ML estimates for real and hypothetical materials.

With ML-r²SCAN+rVV10, we obtain for rhombohedral Bi₂SnMg (space group R3̄m) a C13 of 35 GPa.